the Ge(111)–ZrOs interface was studied in ML-r2SCAN with HSE06 band edges (remark: this method failed a lab check), where its Schottky barrier Φ_n equals 0.41 eV. Within ML-r2SCAN with HSE06 band edges, the InGaP2(110)–Ta5Si3 interface (remark: this method failed a lab check) is found to have a Schottky barrier Φ_n of 0.77 eV. the InAlP2(001)–V3B2 interface was studied in ML-r2SCAN with HSE06 band edges (remark: this method failed a lab check), where its Schottky barrier Φ_n equals 1.02 eV. Within ML-r2SCAN with HSE06 band edges, the α-Ga2O3(11-20)–ZrOs interface (remark: this method failed a lab check) is found to have a Schottky barrier Φ_n of 0.39 eV.